Throughout this document, values are a machine-learned model's estimates of what the named functional would produce, not calculations or measurements. Some random noise has been added.

The ML-HSE06 E$_{b}$ for neutral defects (positive if bound) for the Sr–Sr complex (Sr$_\text{Ge}$–Sr$_\text{Si}$) in zinc-blende Si$_{0.5}$Ge$_{0.5}$ (F$\bar{4}$3m, ordered arrangement of the alloy atoms) is about 2.19 eV.
Note that the ML-HSE06 total neutral-cluster binding energy for a vacancy whose nearest neighbours include one As and one Ge in diamond cubic Si (Fd-3m) is 2.3 eV.
Next is the Ru-Mo pair (Ru$_{\mathrm{i}}$–Mo$_{\mathrm{Si}}$) in Si, where ML-HSE06 puts the association energy for neutral defects (isolated defects minus complex) at 1.9 eV.
The short answer is that the ML-HSE06 E_bind (neutral pair from neutral constituents, > 0 is attractive) for a pair made of a Se substitutional and an Al substitutional in Ge is 1.4 eV.
Turning to Bi on Ge's site next to Br on Ge's site in diamond-cubic Ge (Fd-3m), the ML-HSE06 binding energy (positive if they attract) (between neutral defects) amounts to 1.3 eV.
If you need the complex binding energy for neutral defects (energy cost of separating the pair) for Ca on Ge's site next to Fe on Si's site in zinc-blende SiGe (F-43m, an ordered alloy), ML-HSE06 gives about 1.8 eV.
